# Values estimated by a neural network for materials that may not exist (not calculations)

At the ML-r2SCAN+U and HSE06 level, orthorhombic AlCoBeO4 (space group Pnma) shows a static dielectric constant of 8.4.

At the ML-DFT-r2SCAN level, monoclinic ReSrO3 (space group C2/m) shows a static dielectric constant of 18.5.

At the ML-r2SCAN and r2SCAN+rVV10 level, LiSnSe2 (space group Cm) shows a static dielectric constant of 14.9.

According to ML-r2SCANh, monoclinic ThNa2Se3 (space group C2/m) has a static dielectric constant of 13.0.

According to ML-r2SCANh, monoclinic Ti4Zr8Rb6O27 (space group C2/m) has a static dielectric constant of 16.7.

According to ML-DFT-HSE06, rhombohedral lithium metaphosphate (space group R-3) has a static dielectric constant of 7.8.

At the ML-PBE0 level, rhombohedral PdHfCu2O6 (space group R-3) shows a static dielectric constant of 19.7.

According to ML-r2SCAN0, monoclinic ScLaSr2O5 (space group Pm) has a static dielectric constant of 20.3.